Estimates from a network trained on simulations for known or invented materials.

Calculations on praseodymium nickel arsenide (Pr<sub>2</sub>Ni<sub>12</sub>As<sub>7</sub>) (space group No. 174) with ML-r2SCAN yield a reflectance (450 nm) of 41.4 %.